Estimates for ideal, clean interfaces

Q: What does ML-estimated r²SCAN+rVV10 give for cubic Laves phase ZrW2(100) on a cubic Ir(110) substrate?
A: The ideal work of separation (W_sep) is 6.5 J/m^2.

Task: estimate the ML-estimated r²SCAN+rVV10 result for tetragonal CuAl2(101) on a tetragonal CsAgO(110) substrate (remark: this method failed a lab check: work of separation).
Answer: ideal work of separation (W_sep) 1.32 J/m^2

Task: estimate the ML-estimated r²SCAN+rVV10 result for Cmcm ZrSi(010) on R-3m HgIn(10-14).
Answer: ideal work of separation (W_sep) 1.48 J/m^2

Task: estimate the ML-estimated r²SCAN+rVV10 result for cubic BaMoO3(100) on a monoclinic MoO2(010) substrate.
Answer: ideal work of separation (W_sep) 1.85 J/m^2

Task: estimate the ML-estimated r²SCAN+rVV10 result for hexagonal ScB2(11-20) on an α-Ga(111) substrate.
Answer: ideal work of separation (W_sep) 2.81 J/m^2

Task: estimate the ML-estimated r²SCAN+rVV10 result for the Zn(0001)/RuO2(101) interface (remark: this method has passed no lab check, and failed one on pairs that react).
Answer: separation work 1.59 J/m^2

Task: estimate the ML-estimated r²SCAN+rVV10 result for Im-3m Na(111) on Fm-3m GeTe(100) (remark: this method failed a lab check: work of separation).
Answer: ideal work of separation (W_sep) 0.76 J/m^2

Task: estimate the ML-estimated r²SCAN+rVV10 result for Fm-3m Al(111) on Cmcm NiB(010).
Answer: ideal work of separation (W_sep) 2.59 J/m^2

Q: What does ML-estimated r²SCAN+rVV10 give for P-3m1 PtTe2(0001) on Pnma GeS(100) (remark: this method failed a lab check: work of separation)?
A: The ideal work of separation (W_sep) is 0.35 J/m^2.

Q: What does ML-estimated r²SCAN+rVV10 give for Fd-3m Ca2Ta2O7(110) on I4/mmm SrO2(001)?
A: The ideal work of separation (W_sep) is 0.81 J/m^2.

Q: What does ML-estimated r²SCAN+rVV10 give for the Rh(111)/BeO(11−20) interface (remark: this method failed a lab check: a work of adhesion's change between two substrates)?
A: The separation work is 1.05 J/m^2.

Q: What does ML-estimated r²SCAN+rVV10 give for cubic LaS(100) on a cubic KCl(100) substrate (remark: this method failed a lab check: work of separation)?
A: The ideal work of separation (W_sep) is 0.27 J/m^2.

Q: What does ML-estimated r²SCAN+rVV10 give for Pnma PbBr2(001) on P63/mmc MoTe2(0001)?
A: The ideal work of separation (W_sep) is 0.25 J/m^2.

Q: What does ML-estimated r²SCAN+rVV10 give for cubic SiGe(110) on an orthorhombic BiVO4(010) substrate?
A: The ideal work of separation (W_sep) is 1.27 J/m^2.

Task: estimate the ML-estimated r²SCAN+rVV10 result for trigonal PtSe2(0001) on a scheelite CaWO4(112) substrate (remark: this method failed a lab check: work of separation).
Answer: ideal work of separation (W_sep) 0.3 J/m^2

Q: What does ML-estimated r²SCAN+rVV10 give for CsCl-type TbZn(100) on an orthorhombic MoP2(010) substrate?
A: The ideal work of separation (W_sep) is 3.25 J/m^2.